Machine-learning estimates, not calculations

surrogate HSE06 gives a defect pair of Al-site Ba and Al-site Sn in α-Al2O3 in R-3c a complex binding energy (isolated defects minus complex) for Ba_Al¹⁻ + Sn_Al¹⁻ → (Ba_Al–Sn_Al)²⁻ of 0.03 eV.

estimated HSE06 predicts that a defect pair of Ga-site Li and Ga-site Nb in Ga1 N1 has a complex binding energy (isolated defects minus complex) for Li_Ga²⁻ + Nb_Ga¹⁺ → (Li_Ga–Nb_Ga)¹⁻ of 1.31 eV.

surrogate HSE06 gives a defect pair of Al-site B and Al-site Sn in Al1 N1 a complex binding energy (isolated defects minus complex) for neutral defects of 0.48 eV.

ML-r2SCAN gives Hf migration by the interstitial mechanism in LiTaO3 in R3c (rhombohedral, charge +4) a migration barrier of 3.6 eV.

ML-predicted HSE06 predicts that interstitial Sb (Sb_i) diffusion in Ge (3+ charge state) has a migration barrier of 1.45 eV.

ML-estimated HSE06 gives a defect pair of a Ga vacancy and an interstitial K atom in As1 Ga1 (remark: shallow levels aren't counted) a trap depth Ec − Et (1-/2-) of 1.16 eV.

ML-estimated HSE06 gives a defect pair of Si-site Be and O-site S in sinoite (Si2N2O) a complex binding energy (isolated defects minus complex) for p-type limit, EF = Ev of 5.19 eV.

ML-HSE06 predicts that a defect pair of Mo-site K and an interstitial Fe atom in molybdenite (MoS2) in P6_3/mmc has a complex binding energy (isolated defects minus complex) for K_Mo¹⁻ + Fe_i¹⁺ → (K_Mo–Fe_i)⁰ of 1.69 eV.

estimated HSE06 predicts that a defect pair of In-site Mg and a native O interstitial in bixbyite In2O3 in Ia-3 has a complex binding energy (isolated defects minus complex) for Mg_In¹⁻ + O_i¹⁺ → (Mg_In–O_i)⁰ of 1.13 eV.

ML-predicted HSE06 gives a defect pair of Hf-site Fe and Hf-site Y in ferroelectric orthorhombic HfO2 a complex binding energy (isolated defects minus complex) for Fe_Hf¹⁺ + Y_Hf¹⁻ → (Fe_Hf–Y_Hf)⁰ of 0.33 eV.

ML-estimated HSE06 gives the Zr–vacancy pair moving on the Zn sublattice in Te1 Zn1 (2- charge state) a migration barrier of 1.62 eV.

ML-predicted HSE06 predicts that a defect pair of O-site F and Ga-site W in monoclinic Ga2O3 has a complex binding energy (isolated defects minus complex) for F_O¹⁺ + W_Ga³⁺ → (F_O–W_Ga)⁴⁺ of -1.25 eV.